Estimates, from a fitted model

ML-estimated electronic dielectric constant
Be6Zn6Ge6As7P9 is 10.2
Zn$_3$InSi$_3$SbP$_6$ is 9.8
In$_{0.92}$Tl$_{0.08}$N (indium thallium nitride) is 7.2
Eu$_4$Si$_2$Sn$_3$Sb$_6$S$_{26}$ is 7.6
TiMnF$_6$ (titanium manganese fluoride) [R$\bar{3}$, #148] is 2.42
Rb$_2$Ag$_3$Bi$_4$Br$_{17}$ (rubidium silver bismuth bromide) is 4.85
Yb$_{0.75}$Ho$_{0.25}$ClO is 3.54
Sn$_{0.15}$Pb$_{0.85}$S (tin lead sulfide) [Fm$\bar{3}$m, #225] is 18.4